Please note that all values here are machine-learned estimates of the indicated method's results, not actual calculations or measurements. Some random noise has been added.

For As on Se's site next to interstitial vanadium in 2H-WSe2 (P63/mmc), the pair binding energy for neutral defects (energy released on pairing) at the surrogate DFT-HSE06 level of theory is 1.8 eV.
The entry for a defect pair of an As-for-Zr substitution and interstitial C in ZrSiO4 (No. 141) records the surrogate DFT-HSE06 binding energy Eb for neutral defects (energy cost of separating the pair) as 5.1 eV.
With the surrogate DFT-HSE06 functional, the E_bind (neutral pair from neutral constituents, positive = bound) for the Y_Ga-H_O associate in beta-Ga2O3 (#12) works out to 0.1 eV.
When a sulfur-for-oxygen substitution complexed with carbon in an interstitial position in antiferrodistortive strontium titanium trioxide is treated with surrogate DFT-HSE06, the E_bind for neutral defects (> 0 is attractive) is about 0.0 eV.
For the pairing energy (neutral pair from neutral constituents, > 0 is attractive) of the Nb(i)-Zn(La) complex in A-La2O3, surrogate DFT-HSE06 yields 5.7 eV.
If surrogate DFT-HSE06 is used for the Sb_B–Mo_i center in cubic AsB (F-43m, #216), the resulting binding energy of the complex (positive = bound) for neutral pair from neutral constituents is about -0.21 eV.
Surrogate DFT-HSE06 predicts the Eb for neutral pair from neutral constituents (isolated defects minus complex) for a vacant O site paired with Au in an interstitial position (Va(O)–Au(i)) in zircon (ZrSiO4) to be 6.5 eV.
Estimated association energy (neutral defects, > 0 is attractive) for a pair made of a substitutional Co impurity at the Zn site and a substitutional P impurity at the Se site in zinc blende ZnSe (surrogate DFT-HSE06): about 2.5 eV.
Within the surrogate DFT-HSE06 approximation, the association energy (> 0 is attractive) for neutral pair from neutral constituents for Ga_B-Li_B in cubic boron monoarsenide (F-43m, cubic) takes the value 0.19 eV.
What does surrogate DFT-HSE06 give for the binding energy (positive if they attract) (between neutral defects) of a substitutional arsenic impurity at the oxygen site next to the molybdenum interstitial in o-HfO<sub>2</sub> (Pca2<sub>1</sub>)? about 4.4 eV.
The binding energy (neutral defects, positive if bound) obtained with surrogate DFT-HSE06 for Ga on Al's site next to interstitial Co in theta-Al2O3 (C2/m) is 1.1 eV.
Evaluating the association energy for neutral defects (positive if bound) for the (Ag_Zn + Nb_Zn) complex in zinc selenide with surrogate DFT-HSE06 gives about 2.8 eV.
For reference, the surrogate DFT-HSE06 complex binding energy (energy released on pairing) for neutral pair from neutral constituents for interstitial Pt next to interstitial Zn in MgO (Fm-3m) is 3.2 eV.
For O substituting for Se and one Pt atom in place of a host W atom on neighbouring sites in single-layer WSe2, the surrogate DFT-HSE06 neutral complex binding energy is 0.6 eV.
